Neural-network predictions for known or invented materials (not first-principles results).

ML-DFT-r2SCAN gives Ti12Al3Sn (space group Pmmm) a visible light transmission (VLT) through a 10 nm film of 22.5 %.

ML-DFT-r2SCAN gives TiCr6P4 (space group R-3m) a visible light transmission (VLT) through a 10 nm film of 21.7 %.

ML-r²SCAN+rVV10 gives Ga2Sn2O3 (space group P2_1/m) a visible light transmission (VLT) through a 10 nm film of 40.0 %.

ML-DFT-r2SCAN gives CaSc2Ga9 (space group P4/mmm) a visible light transmission (VLT) through a 10 nm film of 12.4 %.

ML-DFT-r2SCAN predicts that HfTi3CN3 (space group R3m) has a visible light transmission (VLT) through a 10 nm film of 66.6 %.

ML-DFT-r2SCAN gives La2ZnGe3 (space group P-6m2) a visible light transmission (VLT) through a 10 nm film of 27.3 %.

ML-DFT-r2SCAN gives Sr2CuNa (space group Amm2) a visible light transmission (VLT) through a 10 nm film of 58.9 %.

ML-DFT-r2SCAN predicts that NdFe2B2 (space group I4/mmm) has a visible light transmission (VLT) through a 10 nm film of 29.4 %.

ML-DFT-r2SCAN gives Pd6AuSb2 (space group C2/m) a visible light transmission (VLT) through a 10 nm film of 32.0 %.

ML-DFT-r2SCAN predicts that Zr3InC2 MAX phase has a visible light transmission (VLT) through a 10 nm film of 27.0 %.

ML-r²SCAN+rVV10 predicts that ScGa2Te4 (space group R-3m) has a visible light transmission (VLT) through a 10 nm film of 53.9 %.

ML-DFT-r2SCAN gives Sc8C2Nb3 (space group C2/m) a visible light transmission (VLT) through a 10 nm film of 27.9 %.

ML-DFT-r2SCAN gives CaSr2Zn6 (space group P6/mmm) a visible light transmission (VLT) through a 10 nm film of 50.8 %.

ML-DFT-r2SCAN predicts that Sr8HfSc2Si10 (space group P-6m2) has a visible light transmission (VLT) through a 10 nm film of 31.8 %.

ML-r²SCAN+rVV10 gives SnSb2Te4 (space group R3m) a visible light transmission (VLT) through a 10 nm film of 8.8 %.

ML-DFT-r2SCAN gives Ta4Pt2B (space group Fddd) a visible light transmission (VLT) through a 10 nm film of 19.4 %.

ML-DFT-r2SCAN gives Sc2Ga2Ge3 (space group C2/m) a visible light transmission (VLT) through a 10 nm film of 18.0 %.

ML-DFT-r2SCAN gives CaLaPt10Sb2 (space group R-3) a visible light transmission (VLT) through a 10 nm film of 18.7 %.

ML-DFT-r2SCAN predicts that SrMg2Ba2Sn2 (space group Cmmm) has a visible light transmission (VLT) through a 10 nm film of 25.5 %.

ML-DFT-r2SCAN gives La2PdAgAl6 (space group P3m1) a visible light transmission (VLT) through a 10 nm film of 19.6 %.

ML-DFT-r2SCAN predicts that TiRh4Al5 (space group P4/mmm) has a visible light transmission (VLT) through a 10 nm film of 28.8 %.

ML-DFT-r2SCAN gives Ti2Ir3Al2 (space group R-3m) a visible light transmission (VLT) through a 10 nm film of 23.3 %.

ML-DFT-r2SCAN predicts that Cu2NiPt3 (space group Cmmm) has a visible light transmission (VLT) through a 10 nm film of 20.9 %.

ML-DFT-r2SCAN predicts that V3C2P (space group P6_3/mmc) has a visible light transmission (VLT) through a 10 nm film of 26.3 %.

ML-DFT-r2SCAN predicts that Fe5SnSbIr7Pd14 (space group P4/mmm) has a visible light transmission (VLT) through a 10 nm film of 15.0 %.

ML-DFT-r2SCAN gives In5Ga2Sb5 (space group C2/m) a visible light transmission (VLT) through a 10 nm film of 13.5 %.

ML-DFT-r2SCAN gives Ta2Ni2Ge (space group C2/c) a visible light transmission (VLT) through a 10 nm film of 22.5 %.

ML-r²SCAN+rVV10 predicts that Ag2SiSbIr4 (space group P2/m) has a visible light transmission (VLT) through a 10 nm film of 26.3 %.

ML-DFT-r2SCAN gives ScTiIn2Pd5Au2 (space group R-3m) a visible light transmission (VLT) through a 10 nm film of 25.5 %.

ML-DFT-r2SCAN gives Ta4Mn3Ni6 (space group R-3m) a visible light transmission (VLT) through a 10 nm film of 18.6 %.

ML-DFT-r2SCAN predicts that Au7Al2Sn2 (space group P-1) has a visible light transmission (VLT) through a 10 nm film of 21.0 %.

ML-DFT-r2SCAN gives Nb4GaSn (space group P4/mcc) a visible light transmission (VLT) through a 10 nm film of 18.7 %.